Surrogate-model predictions

ML-predicted DFT-r2SCAN gives vanadium hopping between interstitial positions in TaLiO3 in #161 (rhombohedral, +3 charge state) a migration barrier of 2.27 eV.
ML-DFT-r2SCAN gives carbon hopping between interstitial positions in ZnSe (-2 charge state) a migration barrier of 1.06 eV.
estimated DFT-r2SCAN gives Pd migration by the interstitial mechanism in HfO2 in P21/c (monoclinic, charge +3) a migration barrier of 3.36 eV.
ML-estimated DFT-r2SCAN gives Si migration by the interstitial mechanism in C in Fd-3m (diamond-cubic, charge -2) a migration barrier of 4.43 eV.